Estimates from a network trained on simulations for known or invented materials.

At the ML-r2SCAN level, NiO7Y4 [C2/m] shows an estimated VBM–CBM gap of 1.50 eV.
According to ML-r2SCAN, Ir6RuW [P4/mmm] has a formation energy from the elements of -0.18 eV/atom.
At the ML-r2SCAN level, the (10-14) AsU surface [R-3m] shows a surface energy per unit area of 1.03 J/m2.
According to ML-HSE06, Bi2CuO2RbSe2 [P-4m2] has an estimated VBM–CBM gap of 1.35 eV.
At the ML-r2SCAN+rVV10 level, cubic HfMo2(100) on top of cubic SrTiO3(100) (remark: this method failed a lab check) shows a work of separation W_sep of 3.17 J/m2.
According to ML-r2SCAN with HSE06 band edges, a C-on-P substitution (C_P) in ordered Ga0.75Al0.25P [I-42m] (remark: further charges may be stable) has a (0/−) charge transition level above the VBM of 0.04 eV.
At the ML-r2SCAN+rVV10 level, amorphous B59S41 at 2.391 g/cm³ (remark: a learned potential made the glass) shows an elastic modulus (E) of 137 GPa.
At the ML-r2SCAN level, BeCdSi2As4 [I-42m] shows an electron effective mass m* of 0.244 m_0.